Machine-learning estimates for possibly hypothetical materials (not calculations):

With ML-r²SCAN, we obtain for the strontium platinum arsenide SrPt₃As (space group I4mm) an ε2^inter(1 eV) of 28.3.

With ML-HSE06, we obtain for potassium hexafluorostannate (space group P4/mnc) a refr. index of 1.389.

Calculations on S₁₆H₁₈Cu₄I₄Sb₆ (space group P-1) with ML-HSE06 yield an estimated minimum direct band gap with spin-orbit coupling of 2.72 eV.

Calculations on Rb2NTe2 (space group Immm) (at 300 K) with ML-r2SCAN+rVV10 yield a κph with boundary scattering for 100 nm grains of 0.71 W/(m·K).

Calculations on intermetallic Y₂ScAg₃Sn₄ (space group P-4m2) with ML-r²SCAN yield an electronic density of states at the Fermi level N(EF) of 0.235 per eV per atom.

With ML-r2SCAN and r2SCAN+rVV10, we obtain for the barium aluminum silver telluride BaAlAgTe₃ (space group Cmcm) an ionic dielectric constant ε_ion of 6.9.

Calculations on the scandium gadolinium sulfide Sc₃Gd₂S₈ (space group C2/m) with ML-r²SCAN yield a density of states at the Fermi level of 0.347 per eV per atom.

With ML-r²SCAN, we obtain for ScNb14Al (space group Cmmm) a worst-axis ρ0λ of 13.1 ×10⁻¹⁶ Ω m².

Calculations on the radium iron plutonium oxide RaFe₂PuO₅ (space group C2/m) with ML-r2SCAN+U yield an E(next same-spin CB) − E(lowest CB) of 0.06 eV.

With ML-r2SCAN+U+rVV10, we obtain for Na2PbMgCl6 (space group R3) a valence-band density-of-states effective mass of 7.6 mₑ.

Calculations on Ti2Rh5GaB2 (space group P4/mbm) with ML-r²SCAN yield an ε2^inter(3 eV) of 20.1.

With ML-r²SCAN, we obtain for intermetallic ScTa₃Ni₂₉ (space group P3m1) an electronic density of states at the Fermi level N(EF) of 0.89 per eV per atom.